Surrogate-model predictions for known or invented materials:

Compound; Symmetry; Case; Functional; Remark; Result
Pd2GeAs; Pmn21; (111) surface; ML-DFT (r2SCAN); -; surface energy 0.90 J m-2
Ti(0001)/K₂PtCl₆(110) stack, coincidence cell 3; -; -; ML-r²SCAN+rVV10; this method failed a lab check; work of interfacial separation 2.58 J m-2
Ba1 Nb2 O4; Pbcm, No. 57; -; ML-DFT (r2SCAN); -; predicted band gap 1.13 eV
Ga1 Ni1 Pt4; Cmmm, No. 65; neutral missing Pt atom, Pt-rich regime; ML-DFT (r2SCAN); -; formation energy 1.09 eV